ML-r2SCAN+rVV10 with HSE06 band edges predicts that tantalum nitride (11-20) (P-62m) deposited on antifluorite potassium sulfide (111) (remark: this method failed a lab check) has a Schottky barrier to the conduction band of 2.85 eV.